Machine-learning estimates, not calculations

{"formula": "4H-SiC", "case": "C_Si-Cl_Si pair", "xc": "estimated HSE06", "binding energy associated with C_Si(0) + Cl_Si(+1) → C_Si–Cl_Si(+1) [eV]": 0.78}
{"formula": "monoclinic HfO2", "sg": "P21/c", "case": "complex of Al substituting for Hf and a Fe_i interstitial", "xc": "ML-predicted HSE06", "binding energy (positive if they attract) (Fermi level at the host's own trapped hole's level) [eV]": 0.96}
{"formula": "diamond", "case": "K on C's site next to interstitial O", "xc": "ML-estimated HSE06", "binding energy for K_C(-1) + O_i(0) → K_C–O_i(-1) [eV]": 3.69}
{"formula": "α-quartz SiO2", "case": "Sc on Si's site next to interstitial O", "xc": "surrogate HSE06", "association energy for Sc_Si(0) + O_i(0) → Sc_Si–O_i(0) [eV]": 1.89}
{"formula": "alpha-Al2O3", "sg": "R-3c", "case": "Zr on Al's site next to interstitial F", "xc": "surrogate HSE06", "binding energy at E_F = the conduction band's bottom [eV]": 0.41}
{"formula": "cubic GaP", "case": "Na on Ga's site next to O on P's site", "xc": "estimated HSE06", "binding energy for Na_Ga(-1) + O_P(+1) → Na_Ga–O_P(0) [eV]": 1.91}
{"formula": "hafnon (HfSiO4)", "case": "Be_Hf-Ta_Hf pair", "xc": "ML-estimated HSE06", "complex binding energy, Be_Hf(-2) + Ta_Hf(0) → Be_Hf–Ta_Hf(-2) [eV]": 0.2}
{"formula": "c-Si", "case": "nearest-neighbor pair of a hydrogen interstitial and molybdenum on the silicon site", "xc": "ML-estimated HSE06", "complex binding energy with E_F at the conduction band's bottom [eV]": 1.23}
{"formula": "rutile GeO2", "sg": "P42/mnm", "case": "1NN complex of one Ga atom in place of a host Ge atom with one Fe atom in an interstitial position", "xc": "surrogate HSE06", "binding energy (positive if they attract) (Ga_Ge(-1) + Fe_i(+1) → Ga_Ge–Fe_i(0)) [eV]": 0.61}
{"formula": "monoclinic ZrO2", "sg": "P21/c", "case": "interstitial O with the Te_O substitutional defect as its nearest neighbour", "xc": "ML-predicted HSE06", "binding energy (positive if they attract) (between neutral defects) [eV]": 1.55}
{"formula": "c-In2O3", "case": "Se on O's site next to Zn on In's site", "xc": "estimated HSE06", "defect-pair binding energy for Se_O(+2) + Zn_In(+1) → Se_O–Zn_In(+3) [eV]": 2.95}
{"formula": "HfZrO4", "sg": "Pc", "case": "extra O atom between lattice sites and substitutional Sr on the Hf site on neighbouring sites, an ordered alloy", "xc": "ML-estimated HSE06", "charge-neutral pair binding energy [eV]": 1.46}